Neural-network predictions for possibly hypothetical materials (not simulated directly):

| Formula | Space group | Case | Theory | Remark | Result |
|---|---|---|---|---|---|
| (OsF2)(N2O4) | P-1 | - | ML-r2SCAN+rVV10 | - | bulk modulus 22 GPa |
| Tm3B5O12 | Pmna | Si_B center, at the defect's most favorable μ limit | ML-r2SCAN with HSE06 band edges | further charges may be stable | defect formation energy at mid-gap 0.1 eV |